ML-r2SCAN predicts that Pd3V (Pmmn) has an estimated energy gap of 0.0 eV.

ML-r2SCAN+rVV10 gives yttrium tantalate (P2/c) an E_form of -3.6 eV per atom.

ML-r2SCAN+rVV10 with HSE06 band edges predicts that RuAl(110) on BeAl2O4(101) (olivine structure) has a Schottky barrier height for electrons of 4.5 eV.

an ML model of a dielectric-dependent hybrid+SOC predicts that the β-Al1.25In0.25Ga0.5O3–β-AlInxGa1−xO3 (x = 0.5) heterointerface, strained to β-Al0.25In0.25Ga1.5O3 (010) (remark: this method failed a lab check) has a conduction band offset ΔEc (positive if lower in β-Al1.25In0.25Ga0.5O3) of -0.7 eV.

ML-r2SCAN+D3 predicts that amorphous silicon-antimony-tellurium-sulfur (14 at.% Si, 14 at.% Sb, 14 at.% Te and 58 at.% S) (remark: a learned potential made the glass) has an estimated bandgap without tail states of 1.7 eV.

ML-r2SCAN gives the AlGaSc2Se6(11-2) surface (P21/c) an ionisation energy of 6.1 eV.

ML-r2SCAN gives Pr2Ta3O8Se2 (Pnnm) (at 300 K) a lattice contribution to thermal conductivity in the isotopically pure limit of 4 W/mK.

ML-r2SCAN predicts that a-Mg26.4Al11.3Sr9.4O52.8 (remark: a learned potential made the glass) has a formation energy of -2.9 eV per atom.